Learned estimates of DFT results for possibly hypothetical materials:

Formula & Symmetry & Case & Functional & Remark & Result \\
\hline
intermetallic Ba$_6$CoPt$_2$ (101) surface & #58 & - & ML-DFT-r2SCAN & - & hydrogen adsorption energy calculated with the r²SCAN functional -0.63 eV \\
tetragonal BaTiO$_3$(100) covered by cubic Fe(110) & - & - & ML-r²SCAN+rVV10 with HSE06 band edges & this method failed a lab check & n-type barrier height 0.27 eV \\
In$_{0.0625}$Al$_{0.9375}$As$_{0.25}$P$_{0.75}$/In$_x$Al$_{1-x}$As (x = 0.4375) heterojunction, strained to GaAs (001) & - & - & ML-HSE06 + spin-orbit coupling & this method failed a lab check & conduction band step from In$_{0.0625}$Al$_{0.9375}$As$_{0.25}$P$_{0.75}$ to In$_{0.4375}$Al$_{0.5625}$As 0.35 eV \\
Ba$_2$OF$_2$ & #132 & - & ML-DFT-r2SCAN & - & predicted E$_{gap}$ 2.89 eV \\
C$_5$H$_4$CuN$_3$S & #1 & - & ML-r²SCAN+rVV10 & without LO-TO splitting & top zone-centre optical mode 3237 cm-1 \\
calcium zinc tin oxide (CaZnSnO$_4$) & #74 & - & ML-DFT-HSE06 & - & predicted E$_{gap}$ 3.47 eV \\
AuAsS$_4$ & #2 & - & ML-DFT-r2SCAN & - & predicted E$_{gap}$ 1.23 eV \\
tungsten technetium silicide (WTc$_2$Si) & #123 & - & ML-DFT-PBEsol & - & predicted E$_{gap}$ 0.00 eV \\
intermetallic PuPd$_2$Zn$_2$ & #139 & - & ML-DFT-r2SCAN & - & predicted E$_{gap}$ 0.00 eV \\
Zr5MgSn3 & P63/mcm & Mg and Sn on each other's sites, charge: 0 & ML-DFT-r2SCAN & - & swap energy ΔE$_{swap}$ for two nearby atoms 1.27 eV \\
Co2Al2C & P-3m1 & - & ML-r²SCAN, quasi-harmonic to first order & - & r²SCAN orientation-averaged coefficient of linear thermal expansion at 300 K 8.6 ppm/K \\
amorphous silicon-antimony-selenium (11 at.% Si, 15 at.% Sb and 74 at.% Se) & - & - & ML-DFT-HSE06 & a learned potential made the glass & predicted E$_{gap}$ (excl. tail states) 1.96 eV \\
rubidium tungstate & #12 & strontium at the rubidium position & ML-DFT-HSE06 & further charges may be stable & acceptor ionization energy (0/-1) 6.18 eV \\
GaAs$_{1-x}$Sb$_x$ (x = 0.0625)/Al$_x$Ga$_{1-x}$Sb (x = 0.125) heterojunction, strained to InP (001) & - & - & ML-HSE06 + spin-orbit coupling & this method failed a lab check & conduction band step from GaAs$_{0.9375}$Sb$_{0.0625}$ to Al$_{0.125}$Ga$_{0.875}$Sb 0.70 eV \\
Al$_3$Pd gate electrode on amorphous HfSiO$_4$ & - & - & ML-DFT-r2SCAN & a learned potential made the glass; this method failed a lab check & gate electrode EWF 3.93 eV \\
C$_{12}$H$_{14}$O$_2$S & #4 & - & ML-DFT-r2SCAN & - & E$_{form}$ -0.16 eV atom⁻¹ \\
C$_7$H$_7$N$_5$O$_2$S & #2 & - & ML-DFT-HSE06 & - & predicted E$_{gap}$ 3.85 eV \\
V contact on ZnO(10-10) & - & - & ML-r²SCAN with HSE06 band edges & this method failed a lab check & n-type barrier height -0.20 eV \\
Cu2MgSnSe4 & I-4 & Ga on Se's site & ML-DD-RSH-CAM & further charges may be stable & acceptor ionization energy (0/-1) 1.47 eV \\
intermetallic Ni$_4$PdGa$_3$ (111) surface & #229 & - & ML-DFT-r2SCAN & - & surface energy γ 1.65 J/m2 \\
intermetallic ScNiAl$_5$ & #123 & - & ML-DFT-r2SCAN & - & Drude plasma frequency 5.08 eV \\
amorphous germanium-arsenic-tellurium-selenium (35 at.% Ge, 17 at.% As, 27 at.% Te and 21 at.% Se) & - & - & ML-r²SCAN+D3 & a learned potential made the glass & ΔE$_f$ 0.01 eV atom⁻¹ \\
barium tin gold sulfide (Ba$_3$Sn$_2$Au$_2$S$_7$) & #47 & - & ML-DFT-HSE06 & - & predicted E$_{gap}$ 0.96 eV \\
Rh(111) on Si-ended La2SiO5(010) (X1 oxyorthosilicate structure) & - & - & ML-r²SCAN+rVV10 & this method failed a lab check & interfacial work of separation 1.11 J/m2 \\